AgNb₆NaO₁₆ (C2/m)
functional: ML-r2SCAN shifted to the HSE06 gap
absorption threshold for vertical transitions at α = 10 μm⁻¹: 4.20 eV

ScPrSe₂Cl₂O₆ (Pm)
functional: ML-r2SCAN shifted to the HSE06 gap
absorption threshold for vertical transitions at α = 10 μm⁻¹: 5.84 eV

Ra₂GeSb₄S₁₀ (P1)
functional: ML-r2SCAN+rVV10 shifted to the HSE06 gap
absorption threshold for vertical transitions at α = 10 μm⁻¹: 2.85 eV

C4H4MnN4O6 (P21/c)
functional: ML-r2SCAN+rVV10 shifted to the HSE06 gap
absorption threshold for vertical transitions at α = 10 μm⁻¹: 3.86 eV